Machine-learned estimates follow: all values approximate what the named method would give, and none is a calculation or measurement. Some random noise has been added.

Surrogate r2SCAN+rVV10 predicts the relaxed adhesion energy (work per area to split the interface, minimized over which surface keeps the impurity) for TiN(001)/Zr-ended SrZrO3(010) (orthorhombic perovskite structure) with 12.6 atoms/nm² of B between film and substrate (remark: this method failed a lab check: a work of adhesion's change between two substrates) to be 1.6 J/m².
Applied to In(101) on N-ended TaN(0001) (tungsten carbide structure) with P at 0.86 monolayer coverage between them (remark: this method has passed no lab check, and failed one on pairs that react), surrogate r2SCAN+rVV10 gives the relaxed separation energy per unit area as 1.4 J/m2.
At the surrogate r2SCAN level, the impurity-modified work of separation for the Cu3Au(111)/CrB-type VB(101) boundary decorated with 0.58 ML of F (remark: not checked against measurements) is about 0.3 J/m².
If surrogate r2SCAN+rVV10 is used for Al3Sc(111) in contact with AlF3(01-12) (rhombohedral trifluoride structure) across an interface containing a sheet density of 9.7e14 Cl atoms per cm² (remark: this method failed a lab check: a work of adhesion's change between two substrates), the resulting relaxed work of separation is 0.52 J/m2.
System: Bi(0001) on V-ended V2AlC(0001) (211 MAX structure) with 13.1 C atoms per square nanometre where the two meet (remark: this method has passed no lab check, and failed one on pairs that react); functional: surrogate r2SCAN+rVV10; relaxed film-substrate work of separation: 0.6 J/m2.
Based on surrogate r2SCAN, the relaxed work of separation for a film of NiAl(110) on bixbyite-type Sc2O3(110) with a sheet density of 2.9e14 S atoms per cm² at the interface (remark: not checked against measurements) is estimated at about 0.4 J/m².
The surrogate r2SCAN+rVV10 functional places the relaxed work of separation for La(001) in contact with wurtzite-type GaN(11-20) across an interface containing O at a dose of 1.3e15 cm^-2 (remark: this method failed its lab check) at 0.9 J/m2.
Turning to an overlayer of Ir(001) on rock salt-type LiF(110) with 3.0 Cl atoms per square nanometre at the buried interface (remark: this method failed a lab check: a work of adhesion's change between two substrates), the surrogate r2SCAN+rVV10 relaxed work of separation (cost per unit area of detaching the film, with the impurity on the more favourable face) amounts to about 0.4 J/m2.
As for LaScO3(010) (orthorhombic perovskite structure) covered first with 4.6 atoms of C per square nanometre and then with Nb(110) (remark: this method failed a lab check: a work of adhesion's change between two substrates), the relaxed separation energy per unit area with surrogate r2SCAN+rVV10 comes out at 2.9 J/m².
The value we adopt for the surrogate r2SCAN+rVV10 interfacial work of separation (both surfaces relaxed, impurity retained by the one that binds it more strongly) of an interface holding Cl at 0.91 monolayer coverage between Ag(001) and tungsten carbide-type TaN(10-10) (remark: this method has passed no lab check, and failed one on pairs that react) is 1.2 J/m².
